compound; space group; method; estimated band gap [eV]
In₃Hg₄Te₆S; P-31m, No. 162; ML-hybrid DFT (HSE06); 0.00
Sr₃MnCuTi₃O₁₂; Cc, No. 9; ML-hybrid DFT (HSE06); 2.52
Au₂CSe; P1, No. 1; ML-hybrid DFT (HSE06); 0.04
AgAuInAlTe4; I-4; ML-hybrid DFT (HSE06); 1.00
Ca₅MgH₂O₇; P-3m1, No. 164; ML-hybrid DFT (HSE06); 5.69
Gd₄Ge₃O₁₂; I-43d, No. 220; ML-hybrid DFT (HSE06); 5.62
ZnF2; Cm; ML-hybrid DFT (HSE06); 6.00
Ra₂H₂Te; I4/mmm, No. 139; ML-hybrid DFT (HSE06); 2.67
MnIrTe₄; P2/m, No. 10; ML-HSE06+D3; 0.00
RbCaCuH4; P21/m; ML-hybrid DFT (HSE06); 3.68
W26S53; Pm; ML-HSE06 with spin-orbit coupling; 1.23
Nb₂NiIrIn₂; Pm, No. 6; ML-hybrid DFT (HSE06); 0.17